| Crystal | Theory | Remark | Density (d) [g/cm³] |
|---|---|---|---|
| Hf–Ge glass (8 at.% Hf and 92 at.% Ge) | ML-r²SCAN+rVV10 | a learned potential made the glass | 6.10 |